formula & method & remark & Young's modulus [GPa] \\
\hline
Ge6As20Se74 glass & ML-r2SCAN+rVV10 & a learned potential made the glass & 13.3 \\
amorphous B44C52H4 at 2.543 g/cm³ & ML-r2SCAN+rVV10 & a learned potential made the glass & 361 \\